# Approximate values from a learned model for possibly hypothetical materials

Calculations on Bi3Sb5Te9S4 in Ama2, No. 40 with ML-r2SCAN+rVV10 and r2SCAN yield a wavenumber of the highest-lying longitudinal polar phonon of 257 cm-1. With ML-DFT (r2SCAN), we obtain for V2MnMg9Ca2Ba4 in Cm, No. 8 a spectral width of the indefinite-permittivity range of 0.00 eV. Calculations on ZrAg2Cl6 in R-3, No. 148 with ML-r2SCAN+U+rVV10 yield a valence-band density-of-states effective mass of 9 m₀. Calculations on MnMg2O3 in Cc, No. 9 (T/K = 300) with ML-r2SCAN+U yield a CV per unit volume of 2.6 MJ/(m³ K). Calculations on GaRhCoMn in F-43m, No. 216 with ML-DFT (r2SCAN) yield an interband contribution to ε2 at 0.5 eV of 34. With ML-DFT (r2SCAN), we obtain for ordered Sr1.8Ca1.2Ni in P-1, No. 2 a volume magnetization μ0M of 0.01 T. With ML-r2SCAN+rVV10, we obtain for ReVN4H4 in Pmma, No. 51 a cohesive energy (E_coh) of 4.6 eV/atom. With ML-hybrid DFT (HSE06), we obtain for cadmium metavanadate (CdV2O6) in Pnma, No. 62 a density of 4.9 g/cm^3.